Estimated by a model fitted to DFT

compound  symmetry  case  theory  result
zinc-blende GaAs  -  complex of the Be_Ga substitutional defect and one Sc atom in place of a host Ga atom at nearest-neighbour separation  ML-estimated HSE06  binding energy associated with Be_Ga(-1) + Sc_Ga(0) → Be_Ga–Sc_Ga(-1) 0.03 eV
SiC  F-43m  interstitially diffusing Bi in the +2 charge state, 3C  estimated HSE06  migration enthalpy 2.63 eV
alpha-quartz SiO2  P3221  Re substituting for Si next to an extra, interstitial F atom  ML-predicted HSE06  E_B (neutral) 4.17 eV
Si  -  0 state of the interstitial As atom, diamond-cubic  ML-predicted r2SCAN  rate-limiting migration barrier 0.26 eV